Ba2SrO3 in Immm, (011) surface; ML-r2SCAN meta-GGA; surface energy per unit area: 0.6 J/m2
orthorhombic LaSc2Ba4 in Cmcm, #63, (130) surface plane; ML-r2SCAN+rVV10; surface energy per unit area: 0.5 J/m2
Ta12Re4CuS4 in P-42m, (001) surface; ML-r2SCAN meta-GGA; surface energy per unit area: 0.3 J/m2
monoclinic Ag2B2TeSe3 in C2, #5, (11-1) surface plane; ML-r2SCAN meta-GGA; surface energy per unit area: 0.2 J/m2
BaSnTeO6 in P312, (0001) surface; ML-r2SCAN meta-GGA; surface energy per unit area: 0.8 J/m2
rhombohedral Rh3Sn2 in R-3, #148, (0001) surface plane; ML-DFT (PBEsol); surface energy per unit area: 1.4 J/m2
N2TaSn in P42/mmc, (213) surface; ML-r2SCAN meta-GGA; surface energy per unit area: 0.5 J/m2
monoclinic SrC2 in C2/c, #15, (010) surface plane; ML-r2SCAN meta-GGA; surface energy per unit area: 0.5 J/m2